Estimated by a model fitted to DFT

Crystal	Theory	Remark	Result
film of ZrO2(111) (Fm-3m) on Li2S(111) (Fm-3m)	estimated r²SCAN+rVV10	-	ideal work of separation (W_sep) 0.52 J/m^2
P63/mmc Ru(10-10) on Fm-3m YB12(100)	estimated r²SCAN+rVV10	-	ideal work of separation (W_sep) 4.9 J/m^2
film of TaB(001) (Cmcm) on Sb2Te3(0001) (R-3m)	estimated r²SCAN+rVV10	this method failed a lab check: work of separation	ideal work of separation (W_sep) 1.51 J/m^2
film of Hf2Ge(101) (I4/mcm) on BN(0001) (P6_3/mmc)	estimated r²SCAN+rVV10	this method failed a lab check: work of separation	ideal work of separation (W_sep) 0.38 J/m^2
film of RhTe(10-10) (P6_3/mmc) on ScVO4(101) (I4_1/amd)	estimated r²SCAN+rVV10	this method failed a lab check: work of separation	ideal work of separation (W_sep) 0.35 J/m^2
film of Li(100) (Im-3m) on WC(10-10) (P-6m2)	estimated r²SCAN+rVV10	-	ideal work of separation (W_sep) 2.76 J/m^2
film of InSe(0001) (P-6m2) on CaAgP(10-10) (P-62m)	estimated r²SCAN+rVV10	-	ideal work of separation (W_sep) 0.66 J/m^2
I4/mmm XeF2(101) on P-43m Cu3VSe4(100)	estimated r²SCAN+rVV10	-	ideal work of separation (W_sep) 0.49 J/m^2
film of Al(110) (Fm-3m) on KN3(001) (I4/mcm)	estimated r²SCAN+rVV10	this method failed a lab check: work of separation	ideal work of separation (W_sep) 0.32 J/m^2
film of Au(111) (Fm-3m) on RbErO2(10-14) (R-3m)	estimated r²SCAN+rVV10	this method failed a lab check: work of separation	ideal work of separation (W_sep) 0.77 J/m^2
film of MnPt(001) (P4/mmm) on Cr2AlC(0001) (P6_3/mmc)	estimated r²SCAN+rVV10	-	ideal work of separation (W_sep) 4.82 J/m^2
Be(0001) on IrO2(110) (rutile structure)	estimated r²SCAN+rVV10	this method has passed no lab check, and failed one on pairs that react	separation work 3.62 J/m^2